Machine-learning estimates, not calculations

| crystal | method | ideal work of separation (W_sep) [J m-2] |
|---|---|---|
| ScRh₃(100) [Pm3̄m] deposited on Pd₇Se₄(010) [P2₁2₁2] | ML-estimated r²SCAN+rVV10 | 3.03 |